# Neural-network predictions

Crystal  Symmetry  Case  Theory  Remark  Result
KNbOBr₄  C2, no. 5  point defect Br_{O}  ML-r2SCAN with HSE06 band edges  further charges may be stable  transition level above valence band (+1/0) 2.02 eV
Cu₃Au(111) deposited on BaO(001) (rock salt type)  -  -  ML-r2SCAN+rVV10 with HSE06 band edges  -  electron barrier 1.80 eV
Ca2Au2La15  R-3m  -  ML-DFT (PBEsol)  -  predicted band gap 0.00 eV
Zr5Fe5Ir7Rh7  Pmm2  -  ML-r2SCAN meta-GGA  -  energy of formation -0.60 eV/atom
amorphous Si69Na31 oxide  -  -  ML-r2SCAN+rVV10  a learned potential made the glass  Young's modulus 52.8 GPa
barium ruthenium telluride Ba₆RuTe₂  Cmc2₁, no. 36  (011) facet  ML-r2SCAN+rVV10  -  work function 2.30 eV
cubic Bi₄Si₃O₁₂(110) grown on hexagonal Mn₅Ge₃(101̄0)  -  -  ML-r2SCAN+rVV10  this method failed a lab check  work of separation 1.34 J/m²
KTa(BO3)2  R-3  interstitial H  ML-r2SCAN with HSE06 band edges  further charges may be stable  transition level above valence band (+1/0) 4.12 eV
In0.25Al0.5625Ga0.1875As/ZnSe on In0.4375Ga0.5625As(001)  -  -  ML-HSE06 + SOC  this method failed a lab check  hole barrier from the first layer into the second 0.54 eV
solid solution of lanthanum in tungsten at a temperature of 550 K  -  -  ML-r2SCAN meta-GGA  -  free energy of segregation to grain boundaries -2.70 eV
CuPd(110) on Nb2O5(100) (B-type pentoxide structure)  -  -  ML-r2SCAN+rVV10  this method failed a lab check  work of separation 1.05 J/m²
Ni  Im-3m  dilute Ba solute  ML-r2SCAN meta-GGA  -  heat of solution from its element 5.11 eV
amorphous Al68Zr21Si11 oxynitride with 40% N  -  -  ML-r2SCAN+rVV10  a learned potential made the glass  density 3.72 g/cm³
lanthanum zinc nitride La₄Zn₂N  C2/m, no. 12  neutral point defect V_{N}, N-rich limit  ML-r2SCAN meta-GGA  -  defect formation energy 3.51 eV
P5Ge4  I4/m  -  ML-r2SCAN meta-GGA  -  phonon-limited resistivity at 300 K 29.1 μΩ cm
F in Ag at 750 K  -  -  ML-r2SCAN meta-GGA  -  free energy of segregation to grain boundaries -0.59 eV
silver aluminum telluride AgAlTe₂  P4̄m2, no. 115  -  ML-r2SCAN+rVV10  -  shear modulus 16.0 GPa
Mn  P4₁32, no. 213  aluminum dissolved at low concentration  ML-r2SCAN meta-GGA  -  heat of solution from its element -0.66 eV
thallium molybdenum oxide Tl₂MoO₆  Immm, no. 71  -  ML-r2SCAN meta-GGA  -  hole mass 1.64 m_e
AlAs/In0.5625Al0.4375P on InP(001)  -  -  ML-HSE06 + SOC  this method failed a lab check  electron barrier from the first layer into the second 0.06 eV
intermetallic DyFe₅Al₇  P3̄1m, no. 162  -  ML-r2SCAN meta-GGA  -  energy of formation -0.33 eV/atom
La₂O₂Se  I4/mmm, no. 139  -  ML-r2SCAN+rVV10  -  bulk modulus 80 GPa
hafnium tin palladium oxide HfSnPdO₆  P2₁, no. 4  -  ML-r2SCAN meta-GGA  -  bulk modulus 208 GPa
BeScAlO4  Pnma  -  ML-r2SCAN meta-GGA  -  mean electron mass 2.44 m_e
non-crystalline Sr–As–Se (20 at.% Sr, 10 at.% As and 70 at.% Se)  -  -  ML-r2SCAN+rVV10  a learned potential made the glass  density 4.55 g/cm³
β-AlIn0.25Ga0.75O3/β-Al0.25In0.25Ga1.5O3 on β-Al0.5Ga1.5O3(−201)  -  -  an ML model of a dielectric-dependent hybrid + SOC  this method failed a lab check  electron barrier from the first layer into the second -0.53 eV
ZrO₂–largely disordered CuPt interface, interfacial oxygen 2 nm⁻²  -  -  ML-r2SCAN meta-GGA  a learned potential made the glass  unrelaxed work of separation 2.04 J/m²
Ca₂MnAsF₁₁  P2₁/m, no. 11  -  ML-r2SCAN+U  -  hole mass 21.7 m_e
cubic LaB₆(111) grown on cubic ZrO₂(110)  -  -  ML-r2SCAN+rVV10  this method failed a lab check  work of separation 1.33 J/m²
silver iron chromium selenide AgFeCr₄Se₈  F4̄3m, no. 216  -  ML-HSE06 hybrid DFT  -  electronic permittivity 11.6
platinum tantalum nitride PtTa₄N₃  P6₃/mmc, no. 194  -  ML-r2SCAN meta-GGA  -  energy of formation -1.07 eV/atom
lanthanum bismuth nitride LaBiN₂  Pna2₁, no. 33  -  ML-QSGW  -  predicted band gap 2.25 eV